Estimates, from a fitted model

Columns: ML-estimated lattice thermal conductivity [W/mK]; ML-estimated atomic volume Ω [Å³]; ML-estimated thermal conductivity [W m⁻¹ K⁻¹]; ML-estimated formation enthalpy per atom [eV atom⁻¹]; ML-estimated melting point T_m [kelvins]
ReSeTe | 10.1 22.5 6.6 -0.33 1600
Ni0.65Co0.35Sb2 | 4.29 20.5 24.6 -0.19 1100
MgYb₂O₄ | 5.9 12.53 4.71 -3.5 2500
AuZrLu | 5.8 22.1 15.0 -0.60 1700
SnBeSb₂ (I-42d) | 9.5 27.2 8.3 -0.01 920
Bi₈Ga₅Na | 1.12 28.5 7.6 -0.13 570
AgScTe₂ | 0.76 26.8 1.00 -0.9 1300
RuAg₃ | 3.47 16.13 30.0 0.32 1300